Formula  Space group  Method  Highest phonon frequency [cm-1]
AgSrGaSe$_{3}$  Cm, monoclinic  ML-r2SCAN+rVV10  283
In2Te3Se2  P21/c  ML-r2SCAN+rVV10  226
Ba$_{3}$SrSb$_{2}$O$_{9}$  P$\bar{1}$, triclinic  ML-r²SCAN  751
Sr$_{3}$Y(BO$_{3}$)$_{3}$  R$\bar{3}$, rhombohedral  ML-r²SCAN  1369
NGe  Pnma, orthorhombic  ML-r²SCAN  822
Sr$_{4}$Nb$_{3}$VCu$_{2}$  P4/nmm, tetragonal  ML-r²SCAN  251
YCoC2  P4/nmm  ML-r²SCAN  1250
K2NaGdCl6  P-3m1  ML-r2SCAN+rVV10  286
sillenite-type Bi$_{12}$GeO$_{20}$  -  ML-r²SCAN  710
FrAlTe$_{2}$  I4/mcm, tetragonal  ML-r2SCAN+rVV10  353
Sr$_{5}$Cr$_{3}$O$_{12}$Cl  P6$_{3}$, hexagonal  ML-r2SCAN+U  898
K$_{2}$Mn$_{2}$Ag$_{2}$WO$_{7}$  R3m, rhombohedral  ML-r2SCAN+U  858
H$_{16}$C$_{7}$N$_{3}$ClO$_{2}$  P$\bar{1}$, triclinic  ML-r²SCAN  3480
cubic Cd1 Mo1 O6 Sr2  Fm-3m  ML-r²SCAN  857
PtAs$_{2}$S$_{6}$  C2, monoclinic  ML-r2SCAN+rVV10  428
CoPO$_{4}$  P3$_{1}$21, trigonal  ML-r2SCAN+U  1191
YAuO3  P21/m  ML-r²SCAN  703
Sr$_{2}$Tl$_{3}$Sb$_{3}$SeO$_{10}$  P2$_{1}$/c, monoclinic  ML-r2SCAN+rVV10  766
In$_{2}$Te$_{2}$S  P$\bar{1}$, triclinic  ML-r2SCAN+rVV10  356
BaNiIrO$_{6}$  P312, trigonal  ML-r2SCAN+U  706
Mg2ZnTe3  Cc  ML-r2SCAN+rVV10  285
MnHf$_{2}$O$_{5}$  C2/c, monoclinic  ML-r2SCAN+U  759
MnGaCrO$_{4}$  Imma, orthorhombic  ML-r2SCAN+U  686
BaCoP  Pnma  ML-r²SCAN  390
RaTe$_{2}$O$_{5}$  Pbcn, orthorhombic  ML-r²SCAN  801
KFeS$_{2}$  P$\bar{1}$, triclinic  ML-r2SCAN+rVV10  408
Si$_{2}$RhVO$_{6}$  R3, rhombohedral  ML-r2SCAN+U  1003
Sn$_{3}$MnO$_{8}$  P6$_{3}$mc, hexagonal  ML-r2SCAN+U  749
Ba$_{3}$ZnPdO$_{6}$  R$\bar{3}$c, rhombohedral  ML-r²SCAN  599
MnNbCu$_{2}$AgS$_{5}$  P$\bar{4}$2m, tetragonal  ML-r²SCAN  418
Ti$_{7}$MnZnRu$_{7}$  P$\bar{3}$m1, trigonal  ML-r²SCAN  334
MnGa$_{2}$TeO$_{7}$  P$\bar{1}$, triclinic  ML-r2SCAN+U  780